Approximate values from a learned model for materials that may not exist (not simulated directly)

[ML-r2SCAN+rVV10] RbCaYBr6 (I4/mmm): hole mass (in the ab plane) = 4.4 m_e
[ML-r2SCAN, against HSE06's band edges] tetragonal Be4STe3 (P-4m2, No. 115), phosphorus atom occupying a sulfur lattice site (P_S): defect's deepest level, from the nearer band edge = 0.457 eV
[ML-DFT (r2SCAN)] YInSe2 (R-3m), at 300 K: lattice thermal conductivity = 1.04 W/(m K)
[ML-DFT (r2SCAN)] CaZn2Ga3 (P6/mmm): rms Fermi velocity = 10.8 ×10⁵ m/s